Gd5Ta3Nb2Cd10O30 (space group #2), neutral O-site vacancy (VO), μ_O at the O-rich limit | ML-r2SCAN | formation energy 4.0 eV
Ca3Ni7Zn2 intermetallic (space group #166), (01-11) facet | ML-r2SCAN | work function 3.2 eV
scandium antimonide (Sc5Sb3) (space group #193) | ML-r2SCAN | estimated band gap 0.0 eV
PdBi2/monolayer arsenene | ML-r2SCAN+rVV10 | unrelaxed work of separation 0.3 J/m²
AgSn2Sb3 (space group Cc) | ML-HSE06 with spin-orbit coupling | estimated band gap 0.0 eV
Al(111) in contact with TiN(110) (rock salt structure) | ML-r2SCAN+rVV10 (remark: this method failed a lab check) | work of separation 2.7 J/m²
aluminum titanium chromium oxide (Al2TiCr3O8) (space group #166) | ML-r2SCAN | shear modulus 95 GPa
Ga2SbAs2P (space group Iba2) | ML-r2SCAN+rVV10 | mean electron effective mass 0.22 m_e
Sr3Co2O4F2 (space group #139) | ML-r2SCAN+U and HSE06 | static dielectric constant 13
platinum bismuth telluride (PtBi3Te) (space group #11), (102) facet | ML-r2SCAN+rVV10 | surface energy 0.4 J/m2
Fm-3m Pb(111)/C2/c Ta2O5(100) | ML-r2SCAN+rVV10 with HSE06 band edges (remark: this method failed a lab check) | electron barrier 0.2 eV
Y3Ga5SiO14 (space group #143) | ML-r2SCAN | mean lattice thermal conductivity with one isotope of each element at 300 K by the Boltzmann equation in r2SCAN 1.0 W/(m K)
amorphous Mg51Si49 oxynitride with 22% N | ML-r2SCAN (remark: a learned potential made the glass) | formation energy -2.5 eV/atom
Li6Sc2Mg intermetallic (space group #164) | ML-r2SCAN | bulk modulus 23 GPa
cerium rhodium boride (CeRhB4) (space group #65), (001) facet | ML-r2SCAN | surface energy 2.3 J/m2
Y2NiAg2 intermetallic (space group #139) | ML-r2SCAN | shear modulus 30 GPa